Predictions of a model fitted to DFT for materials that may not exist:

Ca2GaSbO6 (R3) was studied in ML-r2SCAN shifted to the HSE06 gap, where its refractive index n$_{c}$ at 589 nm equals 1.91.

Within ML-r2SCAN, LiGdMgTeO6 (P21) (at 300 K) is found to have a median relaxation time of heat-carrying phonons of 15.9 ps.

ZnFeTlO$_{5}$ (P-1, no. 2) was studied in ML-r2SCAN+U, where its m*$_{DOS}$,h equals 4.9 m0.

Within ML-r2SCAN, MgPt$_{4}$CuAl$_{2}$ (R-3m, no. 166) is found to have an abs. cross section per particle volume (small sphere in water, 400–700 nm) of 25.6 μm²/μm³.

Within ML-r2SCAN, C$_{18}$H$_{10}$N$_{4}$O$_{4}$Zn (P-1, no. 2) is found to have a r2SCAN E$_{g}$ w/o SOC of 2.71 eV.

Within ML-r2SCAN+SOC, C$_{18}$H$_{16}$Cl$_{2}$N$_{4}$Zn (P-1, no. 2) is found to have a magnitude of the conduction-band spin splitting of 0.0 meV.

AuTa (P2$_{1}$/c, no. 14) was studied in ML-r2SCAN, where its ε″ (interband, 3 eV) equals 15.0.

Within ML-r2SCAN+SOC, Cs3YTa2O8 (P-3m1) is found to have a spin-splitting energy ΔE (VB) of 0.00 meV.